These calculated values have been blurred a little, so none is exact

With approximate HSE06, we obtain for the nearest-neighbour pair of one Cl atom in place of a host O atom and Zr substituting for Al in α-Al2O3 (R-3c) a binding energy (positive if they attract) (Cl_O(+1) + Zr_Al(0) → Cl_O–Zr_Al(+1)) of 0.29 eV.

Calculations on the -3 state of Al-site In with an adjacent Al vacancy in zinc-blende AlAs with approximate r2SCAN yield a migration barrier (in all three dimensions) of 1.82 eV.

Calculations on Si on Y's site next to Si on Y's site in bixbyite Y2O3 with approximate HSE06 (remark: the host may rearrange around Si_Y–Si_Y(0)) yield an energy released by the reaction Si_Y(-1) + Si_Y(+1) → Si_Y–Si_Y(0) of 1.14 eV.

Calculations on the N-on-O substitution adjacent to substitutional Al on the Ge site in rutile GeO2 (P42/mnm) with approximate HSE06 (remark: Al_Ge–N_O(+4) may not be converged; the host may rearrange around N_O(+4)) yield a binding energy (positive if they attract) (Al_Ge(0) + N_O(+4) → Al_Ge–N_O(+4)) of 3.38 eV.

With approximate r2SCAN, we obtain for interstitial Be in charge state +2 in wurtzite ZnO a migration enthalpy (within the (0 0 1) plane) of 0.36 eV.

With approximate HSE06, we obtain for In on Ga's site next to Mg on Ga's site in β-Ga2O3 a binding energy with pair and constituents neutral of 0.01 eV.

With approximate HSE06, we obtain for substitutional Be on the Si site paired with a single F interstitial at nearest-neighbour distance in 4H-SiC (remark: the host may rearrange around Be_Si–F_i(+1); Be_Si–F_i can rearrange into a lower defect) a position of the +1/0 level above the VBM of 0.18 eV.

Calculations on the Ti interstitial [+2] in MgO (rock-salt, unpaired electrons: 2) with approximate r2SCAN (remark: In r2SCAN a form with the displaced host atom further from the guest, or the host further rearranged, lies up to 0.2 eV below the lowest compact form) yield a rate-limiting migration barrier (in all three dimensions) of 1.06 eV.

Calculations on one H atom in an interstitial position in the first coordination shell of H at an interstitial site in In0.5Ga0.5As, with In and Ga in alternate (001) planes (the real alloy is mostly random) with approximate HSE06 yield a binding energy for H_i(+1) + H_i(+1) + 2 e⁻ → H_i–H_i(0) of 1.12 eV.

Calculations on the Cu interstitial with charge +2 in La2O3 (P-3m1) (hexagonal, unpaired electrons: 1) with approximate r2SCAN (remark: The lowest form's or the saddle's largest moves, in the smaller cell and then in HSE06, add up to over 0.8 Å, so HSE06's value is less sure) yield a migration energy (within the (0 0 1) plane) of 0.42 eV.

Calculations on the Ga interstitial with charge +1 in Cu2O (cuprite) with approximate HSE06 yield an energy barrier for diffusion (excluding formation) (in all three dimensions) of 0.51 eV.

Calculations on the Zn_Ga-V_Ga pair in InGaZnO4 (P2/m) (an ordered alloy) with approximate HSE06 (remark: Zn_Ga–v_Ga(+1) can rearrange into a lower defect; the host may rearrange around Zn_Ga–v_Ga(+1); the host may rearrange around Zn_Ga–v_Ga(0)) yield a +1/0 ionization level above the VBM of 0.61 eV.

Calculations on a nearest-neighbor pair of P in place of one N atom and Al replacing a Ga atom in wurtzite GaN (P63mc) with approximate HSE06 yield a +1/0 level relative to the VBM of 0.35 eV.

With approximate HSE06, we obtain for the 1NN complex of the B-on-Si substitution with Sn at a site normally held by Si in α-quartz SiO2 (remark: the host may rearrange around B_Si–Sn_Si(+1)) a +1/0 thermodynamic level (from VBM) of 0.3 eV.

With approximate HSE06, we obtain for a complex of a germanium atom occupying an aluminum site and substitutional titanium on the aluminum sublattice in wurtzite AlN an energy lowering upon pairing, Ge_Al(+1) + Ti_Al(+1) → Ge_Al–Ti_Al(+2) of -0.47 eV.

With approximate HSE06, we obtain for a vacancy of Zn next to interstitial H in cubic ZnTe a binding energy (positive if they attract) (v_Zn(-1) + H_i(+1) → v_Zn–H_i(0)) of 0.86 eV.

Calculations on B on Ge's site next to interstitial F in Ge-I with approximate HSE06 yield a binding energy for E_F pinned at the valence band's top of 0.95 eV.

With approximate HSE06, we obtain for Ta(i) carrying total charge 0 in bulk 2H-WS2 (unpaired electrons: 5) (remark: If the spin changes on the way, to 1 unpaired electrons, the barrier in r2SCAN could be as low as 1.19 eV; If the spin changes on the way, to 1 unpaired electrons, the barrier in HSE06 could be as low as 1.63 eV; If the spin changes on the way, to 3 unpaired electrons, the barrier in r2SCAN could be as low as 1.25 eV; If the spin changes on the way, to 3 unpaired electrons, the barrier in HSE06 could be as low as 1.65 eV) a rate-limiting migration barrier (within the (0 0 1) plane) of 2.36 eV.

Calculations on a nearest-neighbor pair of an Y_Zr substitution and a Ge_Zr substitution in monoclinic ZrO2 with approximate HSE06 yield a charge-neutral pair binding energy of 0.99 eV.

Calculations on In on Sn's site next to Sb on Sn's site in rutile SnO2 with approximate HSE06 yield an energy of the +1/0 transition above the valence band top of 0.55 eV.

Calculations on diffusing N interstitials in NiSi2 (fluorite-type) with approximate r2SCAN (remark: The final single points moved r2SCAN's barrier by +0.14 eV, so it depends on the k-points, or on which electronic state a run finds) yield a diffusion barrier (in all three dimensions) of 0.5 eV.

With approximate HSE06, we obtain for the F_O-V_O complex in alpha-SnO an energy gain upon F_O(+1) + v_O(+2) → F_O–v_O(+3) of 0.66 eV.

With approximate HSE06, we obtain for a Ge atom occupying a Si site paired with N replacing a Si atom in diamond cubic Si (Fd-3m) a binding energy for all-neutral constituents of -0.07 eV.

Calculations on a Lu atom occupying a Hf site beside La at a Hf site in monoclinic HfO2 (P21/c) with approximate HSE06 (remark: the host may rearrange around La_Hf–Lu_Hf(0)) yield a binding energy of the pair in charge state 0 of 0.9 eV.